Surrogate-model predictions

crystal	method	remark	interface separation energy [J/m2]
Pmmn Ag3Sn(001) on Pnma GeSe(100)	ML-predicted r2SCAN+rVV10	this method failed a lab check: work of separation	0.6
IrAs3 (100)/Si (100)	ML-predicted r2SCAN+rVV10	-	2.01